Estimated by a model fitted to DFT

Task: estimate the ML-estimated r2SCAN+rVV10 result for cubic VRh3(110) deposited on cubic BaO(100) (remark: this method failed a lab check: work of separation).
Answer: work of separation 1.91 J/m2